Estimates, from a fitted model

Columns: ML-estimated elastic constant C11 [gigapascals]; ML-estimated bulk modulus [GPa]; ML-estimated enthalpy of formation [eV atom⁻¹]; ML-estimated volume per atom [Å^3]
Co2.88In1.12 | 200 140 0.02 13.35
SrIF0.3Br0.7 (P4/nmm) | 49 26 -2.50 32.2
RbSrCl3 | 46 22 -2.63 33.1
Li3NaCr2O8 | 79 45 -2.06 12.51
Ba3As7 | 66 36 -0.84 29.1
RuBi | 190 110 0.17 20.7
Nb0.95Ru0.05TiV | 180 140 -0.05 16.53
Tb0.1Er0.9 | 79 44 -0.10 30.6
V0.76Ni1.24 | 280 190 -0.15 11.73
MoTaV | 340 230 -0.11 15.86
NaKBr2 | 38 17 -1.96 31.3
Cr3Au | 270 170 0.10 13.75
Co0.6Pt0.4PdBr6 (R-3) | 33 19 -0.48 27.8
Al0.8Co6.32W0.8624Fe0.0176 | 280 210 -0.09 11.56
Sr0.8Ba0.2Al4 (I4/mmm) | 90 58 -0.24 22.4
Cd2TiO4 | 210 140 -2.19 12.41
lithium chlorate (LiClO3) | 52 27 -0.78 12.67
F2KRb | 62 30 -2.91 20.6
TeN2 | 39 23 0.69 18.88
EuTi0.59Nb0.41O3 | 300 170 -3.35 12.43
Y0.96Tb0.04As5.87 | 110 58 -0.44 22.6
Cs3Li2Cr2I11 | 20 12 -1.15 38.9
Ba4SrCu3F16 | 90 55 -3.34 14.94
CaIF | 66 24 -3.03 25.0
V5Tb | 140 100 0.05 16.70
Co0.01Mg1.99Si | 120 55 -0.22 21.3
Al0.72Sn0.08Co6.32W0.88 | 280 210 -0.09 11.61
Nd2In7Sn2 | 77 53 -0.44 26.1
Yb2Ca3Au4 | 80 54 -0.77 25.6
Al0.736Sn0.064Co6.32W0.88 | 280 210 -0.09 11.60
CrAsF6 (R-3) | 35 14 -2.43 13.87
Ba3MgZn6Se10 | 76 48 -1.36 25.7